Approximate values: calculated results with some random noise added.

Within approximate r2SCAN+rVV10, the separation work for Ni(111) covered by Bi4Se3(0001) comes to 1.9 J m⁻².
Question: For S for Si in the film (site 1, with 2 Ti and 4 Si as neighbours) at a contact of amorphous Ti0.50Si0.50 on Si, wide sample 4, what is the change in electron Schottky barrier height in approximate r2SCAN (Ansatz, on VASP's structure, force limit: 0.015, k points: 3)? Answer: 0.1 eV.
Question: For the F–H complex (F_O–H_i) in hexagonal GeO2, what is the metastable E_CBM - E(+/0) in approximate HSE06? Answer: about 2.6 eV.
The predicted energy change on moving the impurity from the main interface site to the Ga site in the first atomic layer of GaN for Sc incorporated on Ga or In sites at the In0.25Ga0.75N/GaN(0001) heterojunction interface (areal density 2.85 × 10¹⁴ cm⁻²) (remark: a nearly equal site gives another shift), using approximate HSE06, is 0.0 eV.
The approximate r²SCAN number for the energy barrier for migration within the (0 0 1) plane of Pd migration by the interstitial mechanism in GaN (P63mc, wurtzite, charge 0) is about 0.67 eV.
Approximate HSE06 predicts the complex binding energy (> 0 is attractive) for (Si_Y–Zr_Y) (q = +3) formed from Si_Y (q = +2) + Zr_Y (q = +1) for the Si–Zr complex (Si_Y–Zr_Y) in cubic O3Y2 (Ia-3, #206) to be -0.41 eV.
At the approximate HSE06 level, the complex binding energy (> 0 is attractive) for neutral defects for the Fe–Zr complex (Fe_Ga–Zr_Ga) in β-Ga2O3 (C2/m, #12) is about 0.7 eV.
Checked the approximate r2SCAN (VASP, on a learned potential's structure, mesh ang: 32) E_seg per defect for a Σ11(113) grain boundary in Cu with C at interstitial site 1 (2-fold supercell) and got -0.88 eV.
The approximate HSE06 data give the segregation energy from bulk Si for Mg_Ge or Mg_Si at the Ge/Si(110) interface (areal density 1.59 × 10¹⁴ cm⁻²) as about -1.06 eV.
